# Learned estimates of DFT results for known or invented materials

| crystal | symmetry | theory | mh [m_e] |
|---|---|---|---|
| monoclinic CaNi(AsO4)(OH) | C2 | ML-r²SCAN+U | 4 |